Estimated by a model fitted to DFT

With surrogate r2SCAN, we obtain for germanium hopping via vacancies in ZnS [F-43m] (zinc-blende, on Zn's site, paired with a vacancy of Zn, charge 0) a kinetic barrier to long-range diffusion of 1.85 eV.
With ML-r2SCAN, we obtain for interstitial Bi atoms [+3] in 3C-SiC a diffusion barrier of 3.83 eV.
With ML-estimated r2SCAN, we obtain for B atom at an interstitial site carrying total charge +3 in GeO2 [P42/mnm] (rutile) a migration barrier of 1.04 eV.
Calculations on Mn interstitial with charge 0 in tetragonal ZrO2 with ML-predicted r2SCAN yield a long-range migration barrier of 1.61 eV.
With ML-estimated HSE06, we obtain for the Co interstitial in the +1 charge state in polar orthorhombic HfO2 a rate-limiting migration barrier of 2.04 eV.
Calculations on interstitial Mn carrying total charge +1 in ZnTe (zinc-blende) with surrogate r2SCAN yield a kinetic barrier to long-range diffusion of 0.45 eV.
Calculations on Ga interstitial with charge +3 in Si3N4 [P63/m] (β-phase) with surrogate r2SCAN yield a rate-limiting migration barrier of 0.11 eV.
With ML-estimated HSE06, we obtain for the +1 state of Pd_Si + V_Si complex in Si [Fd-3m] (diamond-cubic) a long-range migration barrier of 1.21 eV.